# Properties predicted by machine learning (not calculations)

Crystal; Space group; Case; Functional; Remark; Result
ordered BaGa1.5In0.5; Fmmm; (110) surface plane; ML-r2SCAN; -; work function 3.09 eV
Mg2IrGa; P63/mmc; -; ML-r2SCAN; -; shear modulus 41.2 GPa
AgGa3As2Se2; P-4m2; Sr_Ag defect; ML-HSE06; further charges may be stable; transition level above valence band (+1/0) 0.97 eV
β-In0.5Al1.5O3/β-Ga1.5In0.5O3 heterostructure, strained to β-In0.25Ga1.75O3 (001); -; -; an ML model of a dielectric-dependent hybrid + spin-orbit coupling; this method failed a lab check; hole barrier from the first layer into the second -0.37 eV
Ge2SiAs3; C2/m; Te_As defect; ML-DD-RSH-CAM; further charges may be stable; transition level above valence band (+1/0) 1.09 eV
cubic CdTe(110) on a cubic Si(110) substrate, lattice match 2; -; -; ML-r2SCAN+rVV10; this method failed a lab check; work of separation 1.18 J/m²
amorphous Ti65Si26Hf9 oxide; -; -; ML-r2SCAN+rVV10; a learned potential made the glass; formation energy -3.23 eV/atom
hexagonal Mo2GaC(0001) on a hexagonal Ba4Ta2O9(0001) substrate; -; -; ML-r2SCAN+rVV10; this method failed a lab check; work of separation 0.44 J/m²
AcBiS3; Pna21; -; ML-r2SCAN; -; mean lattice thermal conductivity with one isotope of each element at 300 K by the Boltzmann equation in r2SCAN 1.21 W/(m K)
SrCa2Zn3Cd6O12; P4/mmm; (001) surface plane; ML-r2SCAN; -; surface energy 0.71 J/m2
SrRh2Ge; Cmcm; -; ML-r2SCAN; -; shear modulus 42.2 GPa
TiFePtGe; Pmmm; (011) surface plane; ML-r2SCAN; -; surface energy 1.59 J/m2